Ba3B2Sb2P2O5 (space group I4/mmm), neutral Ba vacancy, Ba-rich by ML-DFT (r2SCAN) -> formation energy of the unrelaxed defect 6.1 eV
Sr3Lu4O9 (space group R3), neutral Sr-site vacancy, Sr-rich regime by ML-DFT (r2SCAN) -> formation energy of the unrelaxed defect 9.6 eV
SrPbPt2O6 (space group P21/m), neutral Pb-site vacancy, Pb-rich regime by ML-DFT (r2SCAN) -> formation energy of the unrelaxed defect 4.84 eV
chrysoberyl (BeAl2O4), neutral Al-site vacancy, Al-rich regime by ML-DFT (r2SCAN) -> formation energy of the unrelaxed defect 14.4 eV